Neural-network predictions for real and hypothetical materials

## YHgIrS4 (No. 14)
ML-HSE06 hybrid DFT results
estimated bandgap energy: 1.9 eV

## RbGeI3 (No. 62)
ML-r²SCAN and r²SCAN+rVV10 results
electronic contribution to the dielectric constant: 5.4